AgSn5As4 [I4/mmm] by ML-r2SCAN meta-GGA -> Poisson ratio 0.295
Co3Al2Ge2 [Immm] by ML-r2SCAN meta-GGA -> Poisson ratio 0.269
ScFeB4 [Cmmm] by ML-r2SCAN meta-GGA -> Poisson ratio 0.143
Sc6SbP2S3 [C2/m] by ML-r2SCAN meta-GGA -> Poisson ratio 0.227
CuRhSc2 [P4/mmm] by ML-r2SCAN meta-GGA -> Poisson ratio 0.326
NdPtAu2 [I4mm] by ML-r2SCAN meta-GGA -> Poisson ratio 0.379
LaCoNO [R-3m] by ML-r2SCAN meta-GGA -> Poisson ratio 0.298
Tl2TiIr2O8 [P1] by ML-r2SCAN meta-GGA -> Poisson ratio 0.279
Ca5MgNb4 [P-1] by ML-r2SCAN meta-GGA -> Poisson ratio 0.283
Sc2Zr5Mo [I4/mmm] by ML-r2SCAN meta-GGA -> Poisson ratio 0.351
AlGe3 [R-3c] by ML-r2SCAN meta-GGA -> Poisson ratio 0.259
Ni2Te3 [R-3m] by ML-r²SCAN+rVV10 -> Poisson ratio 0.293
Mg2CuPdGa4 [Amm2] by ML-r2SCAN meta-GGA -> Poisson ratio 0.304
TiCo2Al4 [R-3m] by ML-r2SCAN meta-GGA -> Poisson ratio 0.248
Ti3IrPdAuZn3 [P-6] by ML-r2SCAN meta-GGA -> Poisson ratio 0.327
Ag3BiTe4 [P63/m] by ML-r²SCAN+rVV10 -> Poisson ratio 0.386